All results below come from a machine-learned surrogate that estimates what the named method would give; none is a calculation or measurement. Some random noise has been added.

For an interface holding a sheet density of 1.2e15 B atoms per cm² between Mo(110) and rock salt-type ZrN(110) (remark: not checked against measurements), the interfacial work of separation (both surfaces relaxed, impurity retained by the one that binds it more strongly) expected from ML-r2SCAN is about 3.8 J/m².
For an overlayer of Ru(0001) on Si3N4(10-10) (β-silicon nitride structure) with F impurities at 3.4e14 cm⁻² at the buried interface (remark: not checked against measurements), we find the ML-r2SCAN relaxed separation work to be 0.1 J/m2.
If ML-r2SCAN+rVV10 is used for the Pt(111)/α-cristobalite-type SiO2(001) interface after the addition of 3/4 ML of Mg (remark: this method failed a lab check: a work of adhesion's change between two substrates), the resulting film-substrate work of separation (including relaxation, with the impurity remaining on the surface where it is more stable) is 2.4 J/m².
The ML-r2SCAN number for the relaxed work of separation of Zn(0001) in contact with β-NaFeO2-type LiGaO2(100) across an interface containing Cl at 0.20 monolayer coverage (remark: not checked against measurements) is 0.96 J/m².
ML-r2SCAN+rVV10 relaxed film-substrate work of separation for Ta-ended TaB2(0001) (aluminium diboride structure) covered first with F at 8.7 atoms per nm² and then with Ag(111) (remark: this method has passed no lab check, and failed one on pairs that react): 0.9 J/m2.
Method: ML-r2SCAN+rVV10; property: interfacial work of separation; structure: Ce(111) deposited over 10.7 atoms of O per square nanometre on α-MoB-type MoB(110) (remark: this method has passed no lab check, and failed one on pairs that react); value: 1.7 J/m2.
Checked the ML-r2SCAN+rVV10 relaxed work of adhesion for the Ni(001)/B-type pentoxide-type Nb2O5(110) stack with 0.42 ML of H between the layers (remark: this method failed a lab check: a work of adhesion's change between two substrates) and got 1.1 J/m².
ML-r2SCAN+rVV10 work of separation for Cu3Au(111) deposited over P at 2/3 monolayer coverage on SrO(001) (rock salt structure) (remark: this method failed a lab check: a work of adhesion's change between two substrates): 0.9 J/m2.
